Surrogate-model predictions

anatase TiO2, In on Ti's site next to interstitial Li
functional: estimated HSE06
remark: shallow levels aren't counted
ε(+1/0) − E_V: 0.73 eV

rhombohedral LaAlO3, nearest-neighbour configuration of a single P atom replacing La and As substituting for Al
functional: ML-predicted HSE06
remark: shallow levels aren't counted
ε(-2/-4) referenced to the valence band edge: 4.85 eV

α-quartz SiO2, Ag on Si's site next to N on O's site
functional: estimated HSE06
remark: shallow levels aren't counted
transition level above valence band (-2/-3): 5.65 eV

monoclinic ZrO2 (P21/c), Li at an interstitial site adjacent to the La_Zr substitutional defect
functional: surrogate HSE06
remark: shallow levels aren't counted
+2/+1 charge-state transition energy above the VBM: 0.27 eV

zinc-blende GaAs, nearest-neighbour configuration of a vacancy left by a missing Ga atom and Se on the As sublattice
functional: ML-predicted HSE06
remark: shallow levels aren't counted
energy of the 0/-1 transition above the valence band top: 0.23 eV

zinc-blende ZnSe (F-43m), one Ti atom in place of a host Zn atom next to one Sc atom in place of a host Zn atom
functional: estimated HSE06
remark: shallow levels aren't counted
+3/+2 charge-state transition energy above the VBM: 0.62 eV

cubic GaP, nearest-neighbor pair of a C_i interstitial and tungsten replacing a gallium atom
functional: ML-estimated HSE06
remark: shallow levels aren't counted
+1/0 thermodynamic level (from VBM): 0.89 eV

cubic yttrium oxide (Ia-3, no. 206), defect pair of the vanadium interstitial and O-site I
functional: ML-hybrid DFT (HSE06)
remark: shallow levels aren't counted
trap level Et − Ev (1+/2+): 4.11 eV

alpha-Al2O3 (R-3c), Li_Al substitution next to Zn substituting for Al
functional: ML-estimated HSE06
remark: shallow levels aren't counted
transition level above valence band (+2/+1): 0.23 eV

hexagonal La2O3, In_La-O_i complex
functional: ML-HSE06
remark: shallow levels aren't counted
transition level above valence band (-2/-4): 4.86 eV

4H-SiC, interstitial Mn atom immediately neighbouring N at an interstitial site
functional: ML-predicted HSE06
remark: shallow levels aren't counted
location of ε(+2/+1) above the valence band edge: 1.05 eV

bixbyite In2O3 (Ia-3), nearest-neighbour pair of one Br atom in place of a host O atom and the Mg_In substitutional defect
functional: estimated HSE06
remark: shallow levels aren't counted
+3/+2 thermodynamic level (from VBM): 0.36 eV

monoclinic HfO2, As_Hf-Li_Hf pair
functional: estimated HSE06
remark: shallow levels aren't counted
transition level above valence band (-4/-6): 5.48 eV

rutile SnO2, silicon substituting for tin next to an extra, interstitial sodium atom
functional: ML-predicted HSE06
remark: shallow levels aren't counted
transition level above valence band (+2/+1): 0.15 eV

sinoite (Si2N2O), Ag_Si-V_O complex
functional: ML-HSE06
remark: shallow levels aren't counted
+1/0 charge-state transition energy above the VBM: 1.46 eV

fluorite CaF2, Ag_Ca-I_F complex
functional: ML-predicted HSE06
remark: shallow levels aren't counted
ε(+4/+3) referenced to the valence band edge: 0.15 eV